Estimates, from a fitted model

Columns: ML-estimated highest phonon frequency [meV]; ML-estimated shear modulus [GPa]; ML-estimated hardness [GPa]
Cs2Cr2O7 | 120 8.0 1.6
Al0.66B0.34N | 126 150 21
Li3.04Cl0.08PO4 | 143 40 3.1
La2CrNbO7 | 99.0 80 10
NaTeO3F | 106 24 1.9
Ca6Ni3Te3N2O23 | 127 43 3.9
WSe2Cl12 | 55.7 6.2 0.9
Rb2Pd5Se8 | 32.4 12 1.4
Er3Fe5O12 | 89.8 74 11
Sn0.8Bi0.2 | 14.5 15 0.8
BaW4O9 [C2/c, monoclinic] | 98.2 70 11
BaAsF5 | 73.4 17 1.6
AlCd3P3 | 48.2 30 3.5
Sr3Ta2ZnO9 | 104 64 9
Rb2GeZnO4 | 99.1 25 3.4
Rb2CoAl2Br10 | 44.4 5.8 0.9